| crystal | symmetry | theory | static dielectric constant κ |
|---|---|---|---|
| Ga2TeSe2 | Cc, no. 9 | ML-r²SCAN and r²SCAN+rVV10 | 11.2 |
| Mg2CdSe3 | Cc | ML-HSEsol | 7.4 |
| BeSb2 | C2/c | ML-r²SCAN and r²SCAN+rVV10 | 14.5 |
| MgTa2O4 | Pnnm, no. 58 | ML-HSE06 hybrid DFT | 11.3 |
| NdMoN3 | Pna21, no. 33 | ML-r²SCANh | 51.3 |
| BaCd2Sb2 | P-3m1, no. 164 | ML-r²SCAN and r²SCAN+rVV10 | 20.4 |
| Mn3GeTe4O12 | P21, no. 4 | ML-r²SCAN+U and HSE06 | 12.1 |
| Al2Be2FeSi2O10 | P21/c, no. 14 | ML-r²SCAN+U and HSE06 | 7.1 |
| Y3HfAs3O14 | Pnc2, no. 30 | ML-r2SCAN meta-GGA | 11.8 |
| BaAgF5 | P212121, no. 19 | ML-r²SCAN+U and HSE06 | 8.0 |
| RbMgAlS3 | Cmcm, no. 63 | ML-r²SCAN+rVV10, with HSE06's ε∞ | 8.7 |
| K2AgP | Cmcm, no. 63 | ML-r2SCAN meta-GGA | 10.7 |
| Zr2TiO6 | Pc, no. 7 | ML-r2SCAN meta-GGA | 31.6 |
| Cs2TeO3 | P-3m1, no. 164 | ML-r2SCAN meta-GGA | 7.6 |
| Rb3Zn2MnF9 | P-3m1, no. 164 | ML-r²SCAN+U and HSE06 | 8.8 |
| AgScSiS4 | Imma, no. 74 | ML-r2SCAN meta-GGA | 14.4 |
| NaCa2F5 | Cmcm, no. 63 | ML-r2SCAN meta-GGA | 5.63 |
| La2AlCrO6 | R-3, no. 148 | ML-r²SCAN+U and HSE06 | 24.9 |
| ZnBeSe2 | I-42d, no. 122 | ML-r2SCAN meta-GGA | 8.7 |
| SrDy2PdO5 | P4/mbm, no. 127 | ML-r2SCAN meta-GGA | 24.4 |
| Ca4La6Ce2O19 | P21/c, no. 14 | ML-r²SCAN and HSE06 | 23.4 |
| LiSrNpO5 | C2/c, no. 15 | ML-r²SCAN and HSE06 | 12.4 |
| Zn(NH2)F | Pna21, no. 33 | ML-r2SCAN meta-GGA | 5.01 |
| LiNiSbO4 | P21 | ML-r²SCAN+U and HSE06 | 9.6 |
| Lu2Ge2O7 | Pnma, no. 62 | ML-r2SCAN meta-GGA | 10.6 |
| AgAsF6·H2S | Imma, no. 74 | ML-r2SCAN meta-GGA | 5.36 |
| K2Hg2TeO6 | C2/m, no. 12 | ML-PBEsol+U | 9.6 |
| FeP2S6 | C2 | ML-r²SCAN+rVV10 and HSE06 | 11.5 |
| Ba2LiTh2BrCl12 | P-1 | ML-r²SCAN and r²SCAN+rVV10 | 8.6 |
| SrYAgS3 | Cmcm | ML-r²SCAN and r²SCAN+rVV10 | 16.0 |
| Rb3TlO2 | Pnma | ML-r2SCAN meta-GGA | 10.2 |
| ScTaO4 | C2/m, no. 12 | ML-r2SCAN meta-GGA | 15.8 |